Neural-network predictions for known or invented materials (not simulated directly).

According to ML-r²SCAN+rVV10, amorphous Ni69B13Sr11Al7 oxynitride with 19% N (remark: a learned potential made the glass) has a mass density (ρ) of 4.75 g cm⁻³.

According to ML-r2SCAN, monoclinic Ca3ReH7 (space group C2/m) has a high-frequency dielectric constant ε_∞ (r2SCAN) of 4.91.

According to ML-r2SCAN, orthorhombic TeAs8Ir3PdSe3 (space group Cmcm) has a shear modulus μ of 63 GPa.

At the ML-r2SCAN level, a dilute Mn solute in Al (space group Fm-3m) shows a solution energy relative to the elemental solute of -0.61 eV.

At the ML-r2SCAN level, Li5BiTe (space group P-3) shows an effective mass of a hole (m*_h) of 0.49 m_0.

According to ML-r2SCAN, KLiBaF4 (space group Cmcm) has an incompressibility of 50.8 GPa.

At the ML-r²SCAN+rVV10 level, Sn19.9Mg9.8W5.2O65.2 glass (remark: a learned potential made the glass) shows an elastic modulus (E) of 111 GPa.

At the ML-r²SCAN+U level, monoclinic Ba2V(BO3)2 (space group C2/m) (for T = 300 K) shows a κ_L (isotopically pure) of 3.11 W/mK.